Calculated results with some random noise added

compound & space group & case & functional & remark & result \\
\hline
silicon & - & nearest-neighbor pair of a H_i interstitial and substitutional Zn on the Si sublattice & approximate HSE06 & - & neutral-state association energy 1.91 eV \\
cubic GaAs & - & Sn_Ga-Te_As complex & approximate HSE06 & - & binding energy (positive if they attract) (Sn_Ga(+1) + Te_As(+1) + 2 e⁻ → Sn_Ga–Te_As(0)) 0.15 eV \\
hexagonal La2O3 & P-3m1 & single Ge atom replacing La and substitutional Ge on the La site on neighbouring sites & approximate HSE06 & - & complex binding energy for total charge 0 0.19 eV \\
monoclinic HfO2 & - & Al at a Hf site next to an extra, interstitial Li atom & approximate HSE06 & - & complex binding energy, Al_Hf(0) + Li_i(+1) → Al_Hf–Li_i(+1) 1.24 eV \\
SiGe & - & mobile interstitial Br carrying total charge +1, ordered zinc-blende & approximate r2SCAN & At the highest saddle the closed shell isn't the lowest electronic state & migration barrier (in all three dimensions) 1.77 eV \\
α-quartz SiO2 & - & As on the Si sublattice immediately neighbouring a vacant O site & approximate HSE06 & at or just beyond a band edge in HSE06 & -1/-2 ionization level above the VBM 7.59 eV \\
3C-SiC & - & substitutional phosphorus on the silicon sublattice paired with a carbon vacancy & approximate HSE06 & - & (+3/+2) level measured from the valence band maximum 0.48 eV \\
wurtzite GaN & - & nearest-neighbour pair of substitutional Ca on the Ga site and the Si-on-Ga substitution & approximate HSE06 & - & pair binding energy for a Fermi level at the valence band's top 0.61 eV \\
wurtzite AlN & P63mc & N at an interstitial site and one Zr atom in place of a host Al atom on neighbouring sites & approximate HSE06 & - & transition level above valence band (0/-2) 3.99 eV \\
monoclinic ZrO2 & P21/c & nearest-neighbor pair of Ge at a Zr site and C on the O site & approximate HSE06 & the host may rearrange around C_O–Ge_Zr(+6); C_O–Ge_Zr(+6) may not be converged & location of ε(+6/+4) above the valence band edge 2.04 eV \\
α-Al2O3 & - & Ge interstitial in charge state 0 & approximate r2SCAN & - & migration barrier (within the (0 0 1) plane) 1.57 eV \\
wurtzite ZnO & - & nearest-neighbor pair of an extra, interstitial Zn atom and S on the O site & approximate HSE06 & - & charge-conserving binding energy for S_O(0) + Zn_i(+2) → S_O–Zn_i(+2) 0.21 eV \\
β-Ga2O3 & - & one Ge atom in place of a host Ga atom directly beside C substituting for O & approximate HSE06 & - & transition level above valence band (+1/0) 2.84 eV \\
diamond & - & first-neighbour pair formed by Sn on the C sublattice and a single P atom replacing C & approximate HSE06 & P_C–Sn_C(-1) may not be converged & ε(+1/-1) above the valence band maximum 4.29 eV \\
molybdenite (MoS2) & P63/mmc & nearest-neighbor pair of a S vacancy and W replacing a Mo atom & approximate HSE06 & - & binding energy (positive if they attract) (W_Mo(0) + v_S(-1) → W_Mo–v_S(-1)) 0.32 eV \\
InGaZnO4 & P2/m & Al_Ga-V_Zn pair, an ordered alloy & approximate HSE06 & the host may rearrange around Al_Ga–v_Zn(+1); a lower state of Al_Ga–v_Zn(+1) may be missing; Al_Ga–v_Zn can rearrange into a lower defect; the host may rearrange around v_Zn(+1); a lower state of v_Zn(+1) may be missing & binding energy (positive if they attract) (Al_Ga(0) + v_Zn(+1) → Al_Ga–v_Zn(+1)) 0.18 eV \\